Approximate values from a learned model for known or invented materials (not first-principles results)

Calculations on a (102) slab of orthorhombic SrMg2Sn2SO10 [Pnma, No. 62] with ML-r2SCAN yield an ionization potential of 5.80 eV.